Neural-network predictions:

InAlO₃ (space group P6₃/mmc, hexagonal), V_Al center, at the allowed chemical potentials that minimize its formation energy by ML-r2SCAN with HSE06 band edges (remark: further charges may be stable) → formation energy at the VBM for charge state 0 6.80 eV
Cu4SnP10 (space group R3m), O on P's site, in the growth that favours it most by ML-r2SCAN with HSE06 band edges (remark: further charges may be stable) → formation energy at the VBM for charge state 0 2.24 eV